{"compound": "Y3Br2ClO6", "space_group": "P-1", "method": "ML-r2SCANh", "static permittivity": 11.8}
{"compound": "CoZnSn", "space_group": "Cmcm", "system": "Sn–Co antisite pair, charge: 0", "method": "ML-r2SCAN", "energy to exchange two nearby atoms [eV]": 2.02}
{"compound": "amorphous Sb48P18Sn19Si15 oxide", "method": "ML-r2SCAN", "remark": "a learned potential made the glass", "static dielectric constant": 10.9}
{"compound": "CaMn2O4 marokite", "method": "ML-r2SCAN+U", "remark": "without LO-TO splitting", "top optical phonon [cm⁻¹]": 703}
{"compound": "CdH2", "space_group": "Pbcn", "system": "at 300 K", "method": "ML-r2SCAN", "isotopically pure lattice thermal conductivity [W/(m K)]": 4.8}
{"compound": "amorphous Hf-Al-La-Mg-O (cation ratio Hf:Al:La:Mg = 37:29:18:16)", "method": "ML-r2SCAN+rVV10", "remark": "a learned potential made the glass", "formation energy [eV/atom]": -3.51}
{"compound": "Ta36TlSi17Ge18", "space_group": "P-6m2", "system": "(21-30) slab", "method": "ML-r2SCAN", "surface energy [J/m²]": 2.01}
{"compound": "CuMg2InSe4", "space_group": "Cm", "system": "(010) slab", "method": "ML-r2SCAN", "surface energy [J/m²]": 0.45}
{"compound": "TaGa6Fe3Co16", "space_group": "Cmme", "method": "ML-r2SCAN", "shear modulus [GPa]": 98}
{"compound": "ordered Cs0.5Rb0.5F", "space_group": "Pnma", "method": "ML-r2SCAN", "mean electron mass [electron masses]": 0.45}
{"compound": "NdDy4GaO9", "space_group": "P21/c", "system": "O(i) center", "method": "ML-HSE06", "remark": "further charges may be stable; 4f levels left out", "transition level above valence band (+1/0) [eV]": 0.69}
{"compound": "CaPb3/diamond(001) stack", "method": "ML-r2SCAN with HSE06 band edges", "remark": "this method failed a lab check", "electron barrier [eV]": 4.44}